Machine-learning estimates, not calculations

Fddd TiGe2(010) on Fd-3m Si(111) was studied in estimated r²SCAN+rVV10 (remark: this method failed a lab check: work of separation), where its ideal work of separation (W_sep) equals 2.1 J/m2.
Within estimated r²SCAN+rVV10, Os(10-10) on Na2HgO2(110) (remark: this method failed a lab check: work of separation) is found to have an ideal work of separation (W_sep) of 2.1 J/m2.
Within estimated r²SCAN+rVV10, orthorhombic BaTiO3(010) on LiBr(100) is found to have an ideal work of separation (W_sep) of 0.6 J/m2.
Within estimated r²SCAN+rVV10, Cr(110) in contact with HfSiO4(100) (remark: this method failed a lab check: a work of adhesion's change between two substrates) is found to have a separation work of 1.3 J/m2.
Ni(001) in contact with SrSnO3(001) was studied in estimated r²SCAN+rVV10 (remark: this method failed a lab check: a work of adhesion's change between two substrates), where its separation work equals 2.3 J/m2.
Within estimated r²SCAN+rVV10, Fm-3m Au(111) on P-6m2 WN(0001) is found to have an ideal work of separation (W_sep) of 4.1 J/m2.
Within estimated r²SCAN+rVV10, WB(001) on Mg(0001) is found to have an ideal work of separation (W_sep) of 2.5 J/m2.
Al(111) in contact with B-terminated MgB2(0001) was studied in estimated r²SCAN+rVV10 (remark: this method has passed no lab check, and failed one on pairs that react), where its separation work equals 3.7 J/m2.
Hf3AlN(001) on Nd2O3(0001) was studied in estimated r²SCAN+rVV10 (remark: this method failed a lab check: work of separation), where its ideal work of separation (W_sep) equals 1.9 J/m2.
Within estimated r²SCAN+rVV10, P63/mcm Ta5N6(0001) on R-3m B6O(10-11) (remark: this method failed a lab check: work of separation) is found to have an ideal work of separation (W_sep) of 3.3 J/m2.
Within estimated r²SCAN+rVV10, CsBr(110) on Na3OCl(110) is found to have an ideal work of separation (W_sep) of 0.6 J/m2.
P63/mcm Sc5Ge3(10-10) on P63/m LaBr3(10-10) was studied in estimated r²SCAN+rVV10 (remark: this method failed a lab check: work of separation), where its ideal work of separation (W_sep) equals 0.9 J/m2.
Within estimated r²SCAN+rVV10, Ir(100) on Lu(0001) is found to have an ideal work of separation (W_sep) of 5.7 J/m2.
Within estimated r²SCAN+rVV10, TlF3(010) on MnF2(101) is found to have an ideal work of separation (W_sep) of 1.1 J/m2.
Pt3Ge2(100) on YOF(0001) was studied in estimated r²SCAN+rVV10 (remark: this method failed a lab check: work of separation), where its ideal work of separation (W_sep) equals 0.5 J/m2.
RuO2(110) on SnS2(0001) was studied in estimated r²SCAN+rVV10 (remark: this method failed a lab check: work of separation), where its ideal work of separation (W_sep) equals 0.3 J/m2.